Estimates, from a fitted model

The ML-estimated thermal conductivity shown by GdTlBr4 is 0.69 W m⁻¹ K⁻¹.

For SiAg8WO9: ML-estimated thermal conductivity ≈ 0.009 W/(cm K)

Table 1. Selected properties of KSc(WO4)2. ML-estimated room-temperature thermal conductivity: 0.0396 W/(cm K)

It is well established that the ML-estimated thermal conductivity of Dy6HfTi2Si6S27 is 0.010 W/(cm K).

K8SiTe6 has a room-temperature ML-estimated thermal conductivity of 0.54 W/(m K).

For comparison, tetragonal Ca0.95MoNi0.05O4 [I41/a, #88] has an ML-estimated thermal conductivity of 4.16 W/mK.

-- ML-estimated room-temperature thermal conductivity of Sb2Ho6Mn is 1.4 W/mK